CrGeO3 (space group C2/c)
functional: ML-r²SCAN+U
hole effective mass: 5 m₀

CsAgS$_2$ (space group P1)
functional: ML-DFT-r2SCAN
hole effective mass: 2.4 m₀